Estimates for ideal, clean interfaces

Formula & Method & Remark & Interfacial work of separation [J m⁻²] \\
\hline
Be (0001)/Y$_2$O$_3$ (110) (bixbyite structure) & ML-predicted r²SCAN+rVV10 & this method failed a lab check: a work of adhesion's change between two substrates & 1.52 \\
Ce (001)/SrMoO$_3$ (110) (cubic perovskite structure) & ML-predicted r²SCAN+rVV10 & this method has passed no lab check, and failed one on pairs that react & 2.89 \\
orthorhombic ZnSiN$_2$ (120) on top of tetragonal Ca$_4$As$_2$O (001) & ML-predicted r²SCAN+rVV10 & - & 1.32 \\
P-6m2 InSe(0001) on R-3m MgAl2Se4(0001) & ML-predicted r²SCAN+rVV10 & - & 0.25 \\
P-6m2 TaN(10-11) on F-43m AlP(110) & ML-predicted r²SCAN+rVV10 & this method failed a lab check: work of separation & 2.49 \\
2H-AgAlO$_2$ (10$\bar{1}$0) on top of tetragonal GeO$_2$ (110) & ML-predicted r²SCAN+rVV10 & - & 0.51 \\
P63/mmc RhTe(10-10) on P63/mmc CrSb(10-10) & ML-predicted r²SCAN+rVV10 & - & 1.94 \\
1T'-MoTe$_2$ (001) on top of cubic MgAu (110) & ML-predicted r²SCAN+rVV10 & - & 0.76 \\
TaN (10$\bar{1}$1) [P$\bar{6}$2m] on top of cubic ZnS (100) & ML-predicted r²SCAN+rVV10 & this method failed a lab check: work of separation & 1.27 \\
Fm-3m Ag(111) on Fm-3m Co2MnSi(111) & ML-predicted r²SCAN+rVV10 & - & 2.66 \\
Im-3m W(100) on P4/mmm TlAlF4(001) & ML-predicted r²SCAN+rVV10 & this method failed a lab check: work of separation & 0.59 \\
fcc Ag (111) on top of hexagonal Ni$_3$N (0001) & ML-predicted r²SCAN+rVV10 & - & 2.97 \\
Ca (001)/MoO$_2$ (100) (tugarinovite structure) & ML-predicted r²SCAN+rVV10 & this method has passed no lab check, and failed one on pairs that react & 2.44 \\
fcc Al (100) on top of half-Heusler LiZnP (110) & ML-predicted r²SCAN+rVV10 & this method failed a lab check: work of separation & 0.98 \\
hexagonal ZnO (10$\bar{1}$0) on top of orthorhombic Na$_2$PtO$_2$ (011) & ML-predicted r²SCAN+rVV10 & - & 1.67 \\
Be (0001)/WSi$_2$ (101) (molybdenum disilicide structure) & ML-predicted r²SCAN+rVV10 & this method has passed no lab check, and failed one on pairs that react & 2.84 \\